Rough figures, taken from calculations and perturbed at random

At the approximate HSE06 level, O on the N site paired with a Ga vacancy in wurtzite GaN shows a transition level below conduction band (0/-1) of 1.68 eV.
At the approximate HSE06 level, substitutional Sn on the C sublattice paired with Sn on the C site in cubic diamond (C) (remark: Sn_C–Sn_C(+2) may not be converged; Sn_C–Sn_C(+1) may not be converged) shows a +2/+1 level below the conduction band minimum of 4.24 eV.